Estimates, from a fitted model

Among its properties, Te₂₃SiBi₁₂Ge₃ has an ML-estimated enthalpy of formation from the elements of -0.15 eV per atom.